Estimated by a model fitted to DFT

1. Pnma Ba3GeO(010) on R-3c LaAlO3(01-12): ML-r2SCAN+rVV10 work of interfacial separation 2.7 J m-2
2. Fd-3m LaRu2(100) on P-6m2 MoC(10-10): ML-r2SCAN+rVV10 work of interfacial separation 4 J m-2
3. CoAl (110) [Pm-3m] on top of AlF3 (01-12) [R-3c]: ML-r2SCAN+rVV10 (remark: this method failed a lab check: work of separation) work of interfacial separation 0.5 J m-2
4. BaO2 (001) [I4/mmm] on top of WO3 (001) [P4/nmm]: ML-r2SCAN+rVV10 work of interfacial separation 0.4 J m-2